Machine-learning estimates, not calculations

monoclinic hafnium oxide (P2_1/c), (Vac_O + Mo_Hf) complex | ML-estimated DFT-HSE06 | binding energy (positive = bound) for (Mo_Hf-Vac_O) (q = +2) from Mo_Hf (q = 0) + Vac_O (q = +2): 0.25 eV
rhombohedral perovskite lanthanum aluminate, (C_O + Ba_Al) complex | ML-estimated DFT-HSE06 | binding energy (positive = bound) for (Ba_Al-C_O) (q = -1) from Ba_Al (q = -1) + C_O (q = 0): 0.98 eV